Compound; Symmetry; Method; Result
LiGeO2; No. 14; ML-DFT-HSE06; ion-clamped dielectric constant 3.2
TaMnIrAl; No. 216; ML-DFT-HSE06; ion-clamped dielectric constant 19
Mg2TiSnO6; R3; ML-DFT-r2SCAN; ion-clamped dielectric constant 4.2
Ba2AlNbO6; No. 225; ML-DFT-HSE06; ion-clamped dielectric constant 4.3
LuIn(AlO3)2; No. 148; ML-r2SCAN+U and HSE06; ion-clamped dielectric constant 3.4
Cs4AlB3H4Cl9; P4/mmm; ML-DFT-HSE06; ion-clamped dielectric constant 2.6
BaSr5S6; C2/m; ML-DFT-HSE06; ion-clamped dielectric constant 4.2
C4H6Ag2F6O7S2; No. 2; ML-DFT-r2SCAN; r2SCAN high-frequency relative permittivity 2.4
SbO2; No. 15; ML-DFT-r2SCAN; r2SCAN high-frequency relative permittivity 4.9
KCoF4; No. 14; ML-r2SCAN+U and HSE06; ion-clamped dielectric constant 2.3
Sr2Si2O5(OH)2·H2O; No. 43; ML-DFT-r2SCAN; ion-clamped dielectric constant 2.6
Ti2MnO5; No. 14; ML-DFT-r2SCAN; ion-clamped dielectric constant 6.3
Na5Al3B2O10; No. 42; ML-DFT-r2SCAN; r2SCAN high-frequency relative permittivity 2.4
SrCd2Sc6O12; No. 39; ML-DFT-HSE06; ion-clamped dielectric constant 4.2
Sr2Sc5P5O22; No. 11; ML-DFT-HSE06; ion-clamped dielectric constant 3.0
Pb3MnO4; P63/m; ML-HSE06, on the structure from r2SCAN; ion-clamped dielectric constant 5.3